Surrogate-model predictions

{"formula": "bixbyite In2O3", "sg": "Ia-3", "case": "La_In-P_In pair", "xc": "surrogate HSE06", "binding energy for La_In(0) + P_In(+2) → La_In–P_In(+2) [eV]": 0.49}
{"formula": "silicon", "case": "first-neighbour pair formed by the Au-on-Si substitution and one Au atom in place of a host Si atom", "xc": "estimated HSE06", "binding energy (positive if they attract) (Au_Si(0) + Au_Si(+1) → Au_Si–Au_Si(+1)) [eV]": 1.45}
{"formula": "HfO2", "sg": "Pca21", "case": "Y on Hf's site next to interstitial Ni", "xc": "ML-estimated HSE06", "neutral binding energy [eV]": 3.06}
{"formula": "InGaZnO4", "sg": "P2/m", "case": "Sr replacing an In atom next to a V_Zn vacancy, an ordered alloy", "xc": "estimated HSE06", "pair binding energy (Sr_In(0) + v_Zn(+1) → Sr_In–v_Zn(+1)) [eV]": 1.15}
{"formula": "wurtzite AlN", "case": "C_Al-Te_N complex", "xc": "ML-HSE06", "neutral complex dissociation energy [eV]": 4.27}
{"formula": "HfZrO4", "sg": "Pc", "case": "substitutional P on the O sublattice next to a Co interstitial, an ordered alloy", "xc": "estimated HSE06", "neutral-state association energy [eV]": 2.55}
{"formula": "alpha-Al2O3", "case": "Be occupying one Al site immediately neighbouring one Ag atom in place of a host Al atom", "xc": "surrogate HSE06", "pair binding energy at total charge -2 [eV]": 0.1}
{"formula": "4H-SiC", "case": "Li_C-O_Si complex", "xc": "ML-HSE06", "binding energy at E_F = the valence band's top [eV]": 2.07}
{"formula": "beta-Ga2O3", "sg": "C2/m", "case": "substitutional C on the O sublattice paired with Sr in place of one Ga atom", "xc": "ML-predicted HSE06", "energy released by the reaction C_O(-1) + Sr_Ga(-1) → C_O–Sr_Ga(-2) [eV]": -0.97}
{"formula": "α-quartz SiO2", "case": "one Ag atom in place of a host Si atom paired with the Li_Si substitutional defect at nearest-neighbour distance", "xc": "ML-predicted HSE06", "binding energy (positive if they attract) (Ag_Si(0) + Li_Si(+1) → Ag_Si–Li_Si(+1)) [eV]": 3.18}
{"formula": "rutile GeO2", "case": "F_i interstitial beside a Be atom at an interstitial site", "xc": "surrogate HSE06", "pair binding energy at total charge +2 [eV]": 0.48}